Rough figures, taken from calculations and perturbed at random

[approximate HSE06] ferroelectric orthorhombic HfO2, La on the Hf site (remark: the host may rearrange around La_Hf(+1); the host may rearrange around La_Hf(+2)): thermodynamic +2/+1 level above the valence band = 0.5 eV
[approximate HSE06] 4H-SiC (P63mc), Cl_C-V_C complex (remark: Cl_C–v_C(+4) may not be converged): stabilization energy of the pair in Cl_C(+3) + v_C(+1) → Cl_C–v_C(+4) = -0.35 eV